ML estimates

| Crystal | Space group | Method | Density of states at the Fermi level [per eV per atom] |
|---|---|---|---|
| Cu₈RuTe₈ | Fm3̄m | ML-r2SCAN | 0.588 |
| Sr₅InSi₆Pd₃ | C2/m | ML-r2SCAN | 0.372 |
| AuAg₁₀Al₂ | C222₁ | ML-r2SCAN | 0.261 |
| Y₃Zn₂Sn₇ | Cmmm | ML-r2SCAN | 0.350 |
| Nb₂RhTe₆ | P312 | ML-r2SCAN+rVV10 | 0.517 |
| Y2Cu4ZnSi3 | P-4m2 | ML-r2SCAN | 0.318 |
| Sc5Mo4Zn | P4/mmm | ML-r2SCAN | 1.04 |
| Ca₆Al₂Ga₂SnO₂ | P3̄ | ML-r2SCAN | 0.228 |
| Au₂NiPtP₂ | Amm2 | ML-r2SCAN | 0.333 |
| Ca2Ga2Au3 | C2/m | ML-r2SCAN | 0.368 |
| Mg₃Zn₃In₅Ag₃Pt₆ | C2/m | ML-r2SCAN | 0.289 |
| Al₃V₂₁In₁₀Mo₁₂Rh₄ | P4̄m2 | ML-r2SCAN | 0.629 |